{"formula": "amorphous Si-doped Ta2O5 (17 cation % Si)", "xc": "ML-r2SCAN+rVV10", "remark": "a learned potential made the glass", "formation energy [eV/atom]": -3.01}
{"formula": "a-Si38.4B2O19.1N40.5", "xc": "ML-r2SCAN+rVV10", "remark": "a learned potential made the glass", "formation energy [eV/atom]": -1.56}
{"formula": "nickel-niobium-sodium metallic glass (67 at.% Ni, 26 at.% Nb and 7 at.% Na)", "xc": "ML-DFT-r2SCAN", "remark": "a learned potential made the glass", "formation energy [eV/atom]": 0.00}
{"formula": "a-Si-Al-Sn-O (cation ratio Si:Al:Sn = 71:16:13)", "xc": "ML-r2SCAN+rVV10", "remark": "a learned potential made the glass", "formation energy [eV/atom]": -2.79}
{"formula": "amorphous bismuth-aluminum-selenium (40 at.% Bi, 34 at.% Al and 26 at.% Se)", "xc": "ML-r2SCAN+rVV10", "remark": "a learned potential made the glass", "formation energy [eV/atom]": -0.39}
{"formula": "cobalt-aluminum-zirconium metallic glass (73 at.% Co, 18 at.% Al and 9 at.% Zr)", "xc": "ML-DFT-r2SCAN", "remark": "a learned potential made the glass", "formation energy [eV/atom]": -0.09}
{"formula": "amorphous Zr54Ta38Ti8 oxide", "xc": "ML-r2SCAN+rVV10", "remark": "a learned potential made the glass", "formation energy [eV/atom]": -3.38}
{"formula": "a-Zr24La11.6Hf4.4O31.2N28.8", "xc": "ML-r2SCAN+rVV10", "remark": "a learned potential made the glass", "formation energy [eV/atom]": -2.69}
{"formula": "a-Al20.7Si19.1O42.1N18.1", "xc": "ML-r2SCAN+rVV10", "remark": "a learned potential made the glass", "formation energy [eV/atom]": -2.45}
{"formula": "amorphous Sb18Ge5Te77", "xc": "ML-r2SCAN+rVV10", "remark": "a learned potential made the glass", "formation energy [eV/atom]": 0.06}
{"formula": "amorphous indium-zirconium-carbon-nitrogen (31 at.% In, 25 at.% Zr, 19 at.% C and 25 at.% N, 2.394 g/cm3)", "xc": "ML-r2SCAN+rVV10", "remark": "a learned potential made the glass", "formation energy [eV/atom]": -0.59}
{"formula": "a-P21.3Al7.3Zr5.9B2.2O31.7N31.7", "xc": "ML-r2SCAN+rVV10", "remark": "a learned potential made the glass", "formation energy [eV/atom]": -1.89}
{"formula": "cobalt-zirconium metallic glass (78 at.% Co and 22 at.% Zr)", "xc": "ML-DFT-r2SCAN", "remark": "a learned potential made the glass", "formation energy [eV/atom]": -0.04}
{"formula": "a-Ti-La-Nb-O (cation ratio Ti:La:Nb = 58:37:5)", "xc": "ML-r2SCAN+rVV10", "remark": "a learned potential made the glass", "formation energy [eV/atom]": -3.53}
{"formula": "a-Si-La-Y-Zr-O (cation ratio Si:La:Y:Zr = 58:19:17:6)", "xc": "ML-r2SCAN+rVV10", "remark": "a learned potential made the glass", "formation energy [eV/atom]": -3.34}
{"formula": "amorphous Hf53B47 oxynitride with 19% N", "xc": "ML-r2SCAN+rVV10", "remark": "a learned potential made the glass", "formation energy [eV/atom]": -2.83}
{"formula": "amorphous As30Ge14P56", "xc": "ML-r2SCAN+rVV10", "remark": "a learned potential made the glass", "formation energy [eV/atom]": 0.05}
{"formula": "nickel-niobium-tantalum-boron metallic glass (43 at.% Ni, 34 at.% Nb, 12 at.% Ta and 11 at.% B)", "xc": "ML-DFT-r2SCAN", "remark": "a learned potential made the glass", "formation energy [eV/atom]": -0.13}
{"formula": "amorphous Si80W20 oxynitride with 25% N", "xc": "ML-r2SCAN+rVV10", "remark": "a learned potential made the glass", "formation energy [eV/atom]": -2.27}
{"formula": "amorphous In51Si40Zn9 oxide", "xc": "ML-r2SCAN+rVV10", "remark": "a learned potential made the glass", "formation energy [eV/atom]": -2.28}
{"formula": "a-Zr-W-Si-Ti-O (cation ratio Zr:W:Si:Ti = 48:26:18:8)", "xc": "ML-r2SCAN+rVV10", "remark": "a learned potential made the glass", "formation energy [eV/atom]": -3.04}
{"formula": "a-Ca-Si-O (cation ratio Ca:Si = 52:48)", "xc": "ML-r2SCAN+rVV10", "remark": "a learned potential made the glass", "formation energy [eV/atom]": -3.22}
{"formula": "amorphous silicon-oxygen-hydrogen (37 at.% Si, 21 at.% O and 42 at.% H, 1.896 g/cm3)", "xc": "ML-r2SCAN+rVV10", "remark": "a learned potential made the glass", "formation energy [eV/atom]": -0.77}
{"formula": "amorphous Si64B23Zr7Al6 oxide", "xc": "ML-r2SCAN+rVV10", "remark": "a learned potential made the glass", "formation energy [eV/atom]": -2.92}